Estimated by a model fitted to DFT

niobium arsenide (001) (I4$_1$md) on top of indium(101) (I4/mmm) | ML-estimated r2SCAN+rVV10 | work per unit area to separate the interface into two free surfaces: 3 J/m²